{"compound": "As in Cu at 600 K", "method": "ML-r²SCAN", "free energy of grain boundary segregation [eV]": -0.60}
{"compound": "As in W at 800 K", "method": "ML-r²SCAN", "free energy of grain boundary segregation [eV]": -1.83}
{"compound": "hydrogen in ruthenium at 600 K", "method": "ML-r²SCAN", "free energy of grain boundary segregation [eV]": -0.50}
{"compound": "Cr in W at 600 K", "method": "ML-r²SCAN", "free energy of grain boundary segregation [eV]": -0.62}
{"compound": "Bi in Ni at 550 K", "method": "ML-r²SCAN", "free energy of grain boundary segregation [eV]": -1.16}
{"compound": "lead in platinum at 550 K", "method": "ML-r²SCAN", "free energy of grain boundary segregation [eV]": -0.59}
{"compound": "zirconium in aluminum at 700 K", "method": "ML-r²SCAN", "free energy of grain boundary segregation [eV]": -0.43}
{"compound": "titanium in copper at 400 K", "method": "ML-r²SCAN", "free energy of grain boundary segregation [eV]": -0.48}
{"compound": "Sb in W at 900 K", "method": "ML-r²SCAN", "free energy of grain boundary segregation [eV]": -1.80}
{"compound": "lanthanum in aluminum at 450 K", "method": "ML-r²SCAN", "free energy of grain boundary segregation [eV]": -1.82}
{"compound": "zinc in tantalum at 600 K", "method": "ML-r²SCAN", "free energy of grain boundary segregation [eV]": -0.81}
{"compound": "I in Ni at 500 K", "method": "ML-r²SCAN", "free energy of grain boundary segregation [eV]": -1.34}
{"compound": "B in Ni at 700 K", "method": "ML-r²SCAN", "free energy of grain boundary segregation [eV]": -1.60}
{"compound": "indium in copper at 500 K", "method": "ML-r²SCAN", "free energy of grain boundary segregation [eV]": -0.56}
{"compound": "scandium in aluminum at 550 K", "method": "ML-r²SCAN", "free energy of grain boundary segregation [eV]": -0.38}
{"compound": "beryllium in copper at 750 K", "method": "ML-r²SCAN", "free energy of grain boundary segregation [eV]": -0.40}